Estimates for ideal, clean interfaces

compound, functional, remark, work of separation [J/m²]
Fm-3m Rb2PtCl6(111) on P21/m V2O5(001), ML-predicted r2SCAN+rVV10, -, 0.18
Ca(001) on HfSiO4(100) (zircon structure), ML-predicted r2SCAN+rVV10, this method failed a lab check: a work of adhesion's change between two substrates, 1.26
P4132 Ta3Al2C(110) on Fm-3m Pd(111), ML-predicted r2SCAN+rVV10, -, 5.21
Fddd TiSi2(001)/I41/amd YSi2(001) interface, ML-predicted r2SCAN+rVV10, -, 2.28
P21/c Co2Al9(001) on Im-3m Na(100), ML-predicted r2SCAN+rVV10, -, 1.12
P4/nmm ZrSiSe(001) on Fm-3m HfC(100), ML-predicted r2SCAN+rVV10, -, 0.63
P63/mmc Zr2InN(0001) on Fm-3m PtIn2(111), ML-predicted r2SCAN+rVV10, -, 2.93
P4/mmm FePt(001)/I-42d CuBSe2(103) interface, ML-predicted r2SCAN+rVV10, this method failed a lab check: work of separation, 2.93
Im-3m Mo(110) on Fd-3m Si(111), ML-predicted r2SCAN+rVV10, this method failed a lab check: work of separation, 3.82
R-3m NaHF2(11-20)/Fd-3m C(110) interface, ML-predicted r2SCAN+rVV10, -, 0.79
Im-3m Ta(100)/Cmcm Ca3VN3(001) interface, ML-predicted r2SCAN+rVV10, this method failed a lab check: work of separation, 3.05
P63/mmc Os(10-10)/I-42d CuGaS2(101) interface, ML-predicted r2SCAN+rVV10, this method failed a lab check: work of separation, 2.16